Learned estimates of DFT results for possibly hypothetical materials (not first-principles results).

Calculations on zinc selenogallate (#82) with ML-HSE06 + SOC yield an electron effective mass m* of 0.19 mₑ.
With ML-r²SCAN+rVV10, we obtain for Ag1 Se2 Y1 (#19) an electron effective mass m* of 0.9 mₑ.
With ML-r²SCAN+rVV10, we obtain for Rb2 Si1 Te3 (#12) an electron effective mass m* of 0.8 mₑ.
Calculations on Cs2 O5 (#19) with ML-r²SCAN+rVV10 yield an electron effective mass m* of 20 mₑ.
Calculations on Cs10Rb9Au2I15Br14 (Cmme) with ML-r²SCAN+rVV10 yield an electron effective mass m* of 3 mₑ.
Calculations on C6H20N2O9Mn (#2) with ML-r²SCAN+rVV10 yield an electron effective mass m* of 8 mₑ.
Calculations on La1 Li1 O1 Se1 (#129) with ML-r²SCAN yield an electron effective mass m* of 0.8 mₑ.
Calculations on CH6BeCl3P (#7) with ML-r²SCAN+rVV10 yield an electron effective mass m* of 1.0 mₑ.
With ML-r²SCAN, we obtain for Ca1 F4 K1 Tl1 (#107) an electron effective mass m* of 0.8 mₑ.
Calculations on RaLa2CoS5 (I4/mcm) with ML-r²SCAN yield an electron effective mass m* of 2.4 mₑ.
Calculations on H3 K1 O8 Se2 (#14) with ML-r²SCAN yield an electron effective mass m* of 0.7 mₑ.
With ML-r²SCAN, we obtain for ordered BiSe0.5S1.5 (#36) an electron effective mass m* of 0.4 mₑ.